# Estimates from a network trained on simulations for materials that may not exist (not first-principles results)

HfPd$_2$(1 1 1) surface (space group Fd-3m) by ML-r2SCAN → surface energy σ 1.60 J/m^2
TiVC$_2$(10-14) surface (space group R-3m) by ML-r2SCAN → surface energy σ 1.52 J/m^2
a-Ti–Nb–La–O (19 at.% Ti, 8.5 at.% Nb, 5.2 at.% La and 67.2 at.% O) by ML-r²SCAN+rVV10 (remark: a learned potential made the glass) → elastic modulus (E) 102 GPa
GaAs(111)A/SrMg$_2$Bi$_2$(10-11) by ML-r²SCAN+rVV10 (remark: this method failed a lab check) → ideal work of separation 0.74 J/m^2